Machine-learning estimates, not calculations

{"compound": "Hf3AlN(021)/Pt2Ge3(201)", "method": "surrogate r²SCAN+rVV10", "interface separation energy [J m-2]": 3.46}
{"compound": "P6/mmm LaCu2(10-11) on P63/mmc MnSb(10-10)", "method": "surrogate r²SCAN+rVV10", "interface separation energy [J m-2]": 1.79}
{"compound": "P63/mmc V2AlC(0001) on Fd-3m LaNi2(111)", "method": "surrogate r²SCAN+rVV10", "interface separation energy [J m-2]": 3.05}
{"compound": "W2C(111)/MgH2(110)", "method": "surrogate r²SCAN+rVV10", "remark": "this method failed a lab check: work of separation", "interface separation energy [J m-2]": 2.54}